Predictions of a model fitted to DFT for possibly hypothetical materials (not calculations):

Task: estimate the ML-HSE06 hybrid DFT result for Ga7Ru(SbF4)8 [P1].
Answer: estimated least direct gap 2.12 eV

Q: What does ML-r2SCAN meta-GGA give for Pd7Au3Zn2 [Fmmm]?
A: The absorption of a small sphere in water (700 to 1350 nm) is 4.86 μm²/μm³.

Q: What does ML-r²SCAN+rVV10 give for a hexagonal ZnO(11-20)/tetragonal TiAl3(001) junction?
A: The shortest distance across is 1.87 Å.

Task: estimate the ML-r²SCAN+rVV10 shifted to the HSE06 gap result for Ba4Y4SnSe12 [P-421c].
Answer: onset of direct absorption at 1 per μm 2.06 eV